These calculated values have been blurred a little, so none is exact.

The predicted transition level below conduction band (+2/-1) for a nitrogen-on-oxygen substitution (N(O)) in monoclinic zirconia (P2_1/c, #14), using approximate HSE06, is about 3.20 eV.
Note on single-layer arsenene on a Mg(10-10) electrode: unrelaxed work of separation with approximate r²SCAN+rVV10 is 0.88 J/m².
Going by approximate r²SCAN+rVV10 with HSE06 band edges, the conduction offset (film less substrate) for Ag2BaSnSe4(001) (I222) on top of ZnGa2S4(100) (I-4) should be about 1.05 eV.
Going by approximate HSE06, the metastable transition level above valence band (+2/+1) for a carbon–nitrogen defect pair (C(O)–N(O)) in ordered Hf0.5Zr0.5O2 (Pc, #7, an ordered alloy) (remark: a level of C_O–N_O may be missing) should be about 2.64 eV.
The approximate r²SCAN+rVV10 data give the work of separation for TiW(100) (Fd-3m) [bcc (100)] on a HfN(100) (Fm-3m) substrate as about 5.21 J/m².
Question: For C in place of N at the interface of AlN on GaN(0001) (2.85×10¹⁴ per cm²), what is the partition energy (inside AlN less inside GaN) in approximate r2SCAN? Answer: 1.20 eV.
For interstitial lanthanum diffusion in yttrium oxide (Ia-3, #206, bixbyite, +3 charge state), we find the approximate r2SCAN migration barrier (in all three dimensions) to be about 1.92 eV.
Entry for an InAlSb (In content 75%)/In0.875Ga0.125P0.375Sb0.625 heterostructure, (001) orientation, at the in-plane lattice constant of In0.75Al0.25Sb (remark: a layer has next to no gap): approximate HSE06 + SOC hole barrier from the first layer into the second = -0.15 eV.
For a system consisting of interstitial antimony diffusion in gallium phosphide (F-43m, #216, zinc-blende, -1 charge state), the approximate r2SCAN migration barrier (in all three dimensions) is 1.62 eV.
Turning to Sr2In2O5(100) (Ima2) on top of Al2O3(100) (C2/m), the approximate r²SCAN+rVV10 with HSE06 band edges valence offset (film less substrate) amounts to 1.27 eV.
If approximate HSE06 is used for the H interstitial at the interface between GaAs and the Ge(001) substrate (1.55×10¹⁴ per cm²) (remark: another sort of site lies lower), the resulting partition energy (inside GaAs less inside Ge) is 0.3 eV.
The transition level below conduction band (-1/-2) for C on As's site next to Zn on Ga's site in CuAu-I ordered InGaAs2 (P-4m2, an ordered alloy) (remark: at or just beyond a band edge in HSE06), according to approximate HSE06, is 0.34 eV.
Going by approximate r2SCAN, the lowest energy found relative to the nearest pair (charge +3, 3.95 Å apart) for a fluorine–vacancy defect pair (F(O)–v(O)) in monoclinic hafnium oxide should be about 0.0 eV.
Estimated segregation energy per defect for a Σ5(210) grain boundary in Mo with O in hole 2 (approximate r2SCAN): about -2.24 eV.
The predicted shift of the electron barrier for Ga for Si in plane 1 (site 1, with 3 Ti, 2 Ge and 1 Si as neighbours) at a contact of amorphous Ti0.62(Si,Ge)0.38 on Si0.5Ge0.5, sample 3, using approximate r²SCAN (VASP, relaxed, k points: 4), is 0.1 eV.
